Predictions of a model fitted to DFT for real and hypothetical materials:

Crystal  Symmetry  Functional  Estimated E_gap [eV]
PbSr2  P63/mmc  ML-HSE  0.0